The standard ML-estimated heat conductivity of ZrCoGe (F-43m) is 15.5 W/(m K).